ML-r²SCAN gives Cu1 S3 Sn1 Y1 (No. 11) a predicted energy gap of 1.4 eV.

ML-r²SCAN gives As1 Si1 Ti4 (No. 124) an unscreened plasma frequency of 3.1 eV.

ML-r2SCAN+rVV10 with HSE06 band edges gives the cubic V(110)/tetragonal TlInTe2(100) contact (remark: this method failed a lab check) an electron injection barrier of 0.1 eV.

an ML model of a learned potential predicts that Si0.85Y0.15O1.624N0.201 glass has a specific mass of 2.7 g cm⁻³.